Estimates, from a fitted model

# ML-estimated refractive index; ML-estimated average atomic volume [Å³/atom]; ML-estimated ΔH_f [eV/atom]; ML-estimated electronic dielectric constant
Cs₂CdCoCl₆, 1.7 27.8 -1.7 3.07
Lu2Se3, 2.6 27.0 -2.0 6.4
F2, 1.4 15.15 -0.22 2.24
HfCu₂H₄S₆, 2.4 16.64 -0.59 5.5
CuPBrO₂, 1.9 17.96 -1.3 3.65
hexagonal Mg₀.₀₅₆Hf₀.₀₅₆Al₀.₈₈₈N₀.₈₅O₀.₁₅ (space group P6₃mc, No. 186), 2.1 11.00 -1.8 4.06
Ba3Ga2Ge3O12, 1.8 15.45 -2.6 3.08
ErLa2FO4, 1.9 15.66 -4.0 3.72
KHgCl3, 1.7 28.2 -1.4 3.10
Sr₂HfSnO₆, 2.0 13.48 -3.2 3.82
trigonal KNaMoO₄ (space group P31c, No. 159), 1.7 16.38 -2.2 2.76
KAsPO4 (space group Pnma), 1.6 15.73 -2.1 2.68
LaMgPO, 2.7 19.16 -2.3 6.6
dysprosium indate, 2.0 13.99 -2.9 3.80
NaNdSi3O8, 1.6 13.19 -3.2 2.64
Cs₂Mg₂Mo₃O₁₂, 1.7 18.04 -2.4 2.91
Na1.21Co3.79Ba2Ca3O11, 2.2 13.19 -2.2 4.51
Rb₂Mn₂Se₃O₁₂, 1.7 15.51 -1.4 2.99
Cs2MoBr6, 2.0 34.0 -1.4 3.85
hexagonal NaAsF₆·3H₂O (space group P6₃mc, No. 186), 1.4 10.54 -1.7 1.93
Te₂SI₂, 3.6 35.1 -0.06 9.8
CuH₄NCl₃, 1.8 13.56 -0.64 3.12
Al₂Fe₃C₃O₁₂, 1.8 9.54 -2.0 3.19
Na₅Li₂PrF₁₀, 1.4 12.42 -3.3 1.92